ML-r²SCAN predicts that La4ZrCl2O7 (P-4m2) has an electronic permittivity of 4.1. ML-HSE gives Ba2SrSeO6 (Fm-3m) an electronic permittivity of 3.6.